A fitted model's guesses:

- InSi on amorphous ZrO2: ML-DFT (r2SCAN) (remark: a learned potential made the glass; this method failed a lab check) effective workfunction Φ_eff 4.00 eV
- I41/amd GdVO4(110) on top of Pnma SrHfO3(010): ML-r²SCAN+rVV10 with HSE06 band edges (remark: 4f levels left out) valence-band edge of GdVO4 above that of SrHfO3 -1.07 eV